Output of a DFT surrogate for known or invented materials (not first-principles results).

With ML-r²SCAN+U, we obtain for Tc₃Cu₄FeB₈O₂₄ (C2/m) an electron effective mass of 11.0 m_e. Calculations on TaCr2Ge2 (I4/mmm) with ML-r²SCAN yield an estimated VBM–CBM gap of 0.00 eV. With ML-r²SCAN+rVV10 on a learned potential's paths, we obtain for diffusion of interstitial Cu in barium yttrium copper telluride (BaYCuTe₃) (Cmcm) (ion charge: 1, path: the easiest) a migration energy of 0.73 eV. With ML-r²SCAN+rVV10, we obtain for a-SiAlOxNy (Si:Al = 88:12, O:N = 8:92) (remark: a learned potential made the glass) a per-atom formation energy of -1.24 eV/atom. With ML-r²SCAN, we obtain for BAlO₃ (Pna2₁) an electronic contribution to the dielectric constant from r2SCAN of 2.92. With ML-r²SCAN+rVV10 with HSE06 band edges, we obtain for the SrCl₂(110) [Pnnm]/La₂O₂Se(011̄1) [P3̄m1] heterojunction a valence band offset (SrCl₂ relative to La₂O₂Se) of -2.52 eV. With ML-r²SCAN+rVV10, we obtain for a-Te₀.₆₅Pb₀.₃₅O₁.₆₅ (remark: a learned potential made the glass) an elastic modulus of 32.7 GPa. Calculations on chromium zirconium tantalum sulfide (CrZrTaS₆) (P4₂nm) with ML-r²SCAN+U (remark: without LO-TO splitting) yield a top zone-centre optical mode of 400 cm^-1. Calculations on ScCo on a Si(001) substrate, with As segregated at the interface with ML-r²SCAN yield an interfacial energy of -0.18 J/m2. With ML-r²SCAN, we obtain for thallium plutonium oxide (Tl₂Pu₄O₁₁) (P2₁/c) a bulk elastic modulus of 85 GPa. Calculations on crystalline Mn₃Be on an amorphous HfO₂ substrate with ML-r²SCAN (remark: a learned potential made the glass) yield a W_sep (unrelaxed) of 2.85 J/m2. Calculations on Zn(0001)/Mg-terminated cubic perovskite-structured KMgF₃(001) with ML-r²SCAN+rVV10 with HSE06 band edges yield an n-SBH of 4.55 eV. Calculations on Cu2SnAlSe4 (P21/m) with ML-HSE06 yield an estimated VBM–CBM gap of 0.00 eV. Calculations on copper zirconium oxide (Cu₂ZrO₃) (C2/m) with ML-r²SCAN (remark: without LO-TO splitting) yield a top zone-centre optical mode of 731 cm^-1. Calculations on CuAl on an α-Ga₂O₃(0001) substrate with ML-r²SCAN with HSE06 band edges (remark: this method failed a lab check) yield an n-SBH of -0.06 eV. Calculations on Ra2SrTm4SO12 (P-1) with ML-r²SCAN yield a hole eff. mass of 3.4 m_e.